ML-PBEsol gives a neutral C monovacancy in HoFeC2 [Amm2, #38] (C-rich) a formation energy of 1.41 eV.

ML-r²SCAN+rVV10 gives bilayer NbReS4 (remark: this method failed a lab check) a work of separation of 0.354 J/m².

ML-r²SCAN+rVV10 with HSE06 band edges predicts that Pm-3m HoMg(110) on P2/c ScTaO4(110) (remark: this method failed a lab check; 4f levels left out) has an electron barrier of 0.86 eV.

ML-r2SCAN gives SrTcO4Cl [Pmn21, #31] a mean electron effective mass of 9.2 electron masses.

ML-r²SCAN+rVV10 gives LuBi2Ni2O4Se2 [I4/mmm, #139] a mean linear thermal expansion at 300 K of 11.9 ppm/K.

ML-r²SCAN+rVV10 gives K2TiI2Br4 [C2/m] a bulk modulus of 15.7 GPa.

ML-r²SCAN+rVV10 predicts that Li3SrSiO3N [P-1] has a bulk modulus of 93 GPa.

ML-r²SCAN and r²SCAN+rVV10 predicts that AgInSnTe4 [I-4] has an electronic permittivity of 10.4.